La₃In/4H-SiC(0001̄) metal-semiconductor junction / ML-r2SCAN with HSE06 band edges (remark: this method failed a lab check) / n-type Schottky barrier 2.13 eV
PdPb₂/Si(001) metal-semiconductor junction, with interfacial Al / ML-r2SCAN with HSE06 band edges (remark: this method failed a lab check) / n-type Schottky barrier 0.64 eV
Zr₅Si₃/3C-SiC(001) metal-semiconductor junction / ML-r2SCAN with HSE06 band edges (remark: this method failed a lab check) / n-type Schottky barrier 0.42 eV
Sc₃RuC₄/Ge(111) metal-semiconductor junction / ML-r2SCAN with HSE06 band edges (remark: this method failed a lab check) / n-type Schottky barrier 0.46 eV
Ti₃Pd₅/Ge(110) metal-semiconductor junction / ML-r2SCAN with HSE06 band edges (remark: this method failed a lab check) / n-type Schottky barrier 0.55 eV
TaB₂/4H-SiC(0001) metal-semiconductor junction / ML-r2SCAN with HSE06 band edges (remark: this method failed a lab check) / n-type Schottky barrier 0.29 eV
TiAl on AlGaN2(10-10) / ML-r2SCAN with HSE06 band edges (remark: this method failed a lab check) / n-type Schottky barrier 1.46 eV
TiGa₃/GaN(0001) metal-semiconductor junction / ML-r2SCAN with HSE06 band edges (remark: this method failed a lab check) / n-type Schottky barrier 0.56 eV
Sc₂Pt/Ge(001) metal-semiconductor junction / ML-r2SCAN with HSE06 band edges (remark: this method failed a lab check) / n-type Schottky barrier 0.25 eV
HfGa3 on Si(110), with segregated P / ML-r2SCAN with HSE06 band edges (remark: this method failed a lab check) / n-type Schottky barrier 0.34 eV
Zr₂Ga/AlGaN₂(0001) metal-semiconductor junction / ML-r2SCAN with HSE06 band edges (remark: this method failed a lab check) / n-type Schottky barrier 0.75 eV
LaC₂/β-Ga₂O₃(010) metal-semiconductor junction / ML-r2SCAN with HSE06 band edges (remark: this method failed a lab check) / n-type Schottky barrier 0.20 eV
ErGa₂/In₂AsP(110) metal-semiconductor junction / ML-r2SCAN with HSE06 band edges (remark: this method failed a lab check; 4f levels left out) / n-type Schottky barrier -0.20 eV
Re on Si(001) / ML-r2SCAN with HSE06 band edges (remark: this method failed a lab check) / n-type Schottky barrier 0.52 eV
MgGa₂/InGaP₂(110) metal-semiconductor junction / ML-r2SCAN with HSE06 band edges (remark: this method failed a lab check) / n-type Schottky barrier 0.82 eV
YIn₃/diamond(001) metal-semiconductor junction / ML-r2SCAN with HSE06 band edges (remark: this method failed a lab check) / n-type Schottky barrier 4.34 eV
ScP/β-Ga₂O₃(2̄01) metal-semiconductor junction / ML-r2SCAN with HSE06 band edges (remark: this method failed a lab check) / n-type Schottky barrier -0.08 eV
PtZn on Si(110), with segregated Ga / ML-r2SCAN with HSE06 band edges (remark: this method failed a lab check) / n-type Schottky barrier 0.64 eV
Zr₃Ga₂/CdTe(001) metal-semiconductor junction / ML-r2SCAN with HSE06 band edges (remark: this method failed a lab check) / n-type Schottky barrier 0.39 eV
GdSi₂/InAlP₂(001) metal-semiconductor junction / ML-r2SCAN with HSE06 band edges (remark: this method failed a lab check; 4f levels left out) / n-type Schottky barrier 1.04 eV
YAg/β-Ga₂O₃(001) metal-semiconductor junction / ML-r2SCAN with HSE06 band edges (remark: this method failed a lab check) / n-type Schottky barrier -0.09 eV
Hf₃Rh₅/CdZnTe₂(001) metal-semiconductor junction / ML-r2SCAN with HSE06 band edges (remark: this method failed a lab check) / n-type Schottky barrier 0.73 eV
Ti₃Rh₅/Ga₂AsSb(001) metal-semiconductor junction / ML-r2SCAN with HSE06 band edges (remark: this method failed a lab check) / n-type Schottky barrier 0.14 eV
La2Sb on Si(001) / ML-r2SCAN with HSE06 band edges (remark: this method failed a lab check) / n-type Schottky barrier 0.13 eV